Estimated by a model fitted to DFT

zinc-blende GaP (F-43m), substitutional F on the P site paired with Li occupying one Ga site at nearest-neighbour distance
functional: ML-estimated HSE06
binding energy (Fermi level at the valence band's top): 1.98 eV

β-Ga2O3, C on Ga's site next to C on O's site
functional: estimated HSE06
binding energy (positive if they attract) (between neutral defects): 3.08 eV

h-BN (P63/mmc), complex of C in place of one B atom and Si in place of one B atom
functional: ML-estimated HSE06
binding energy (positive if they attract) (Fermi level at mid-gap): -0.37 eV

α-Al2O3, substitutional Ca on the Al site as a nearest neighbour of Hf on the Al sublattice
functional: ML-HSE06
binding energy, neutral complex from neutral partners: 6.5 eV

zinc-blende GaAs (F-43m), nearest-neighbor pair of an oxygen atom at an interstitial site and substitutional silicon on the gallium sublattice
functional: ML-predicted HSE06
binding energy for Si_Ga(+1) + O_i(0) → Si_Ga–O_i(+1): 0.32 eV

m-ZrO2, Ba_Zr-Co_i complex
functional: ML-HSE06
binding energy of the pair in charge state 0: 1.17 eV

wurtzite AlN, P_Al substitutional defect immediately neighbouring Ge on the Al sublattice
functional: surrogate HSE06
fixed-charge binding energy for Ge_Al(+1) + P_Al(+2) → Ge_Al–P_Al(+3): -1.1 eV

hexagonal La2O3 (P-3m1), Cu_i-F_i pair
functional: ML-predicted HSE06
energy released by the reaction Cu_i(+1) + F_i(-1) → Cu_i–F_i(0): 0.45 eV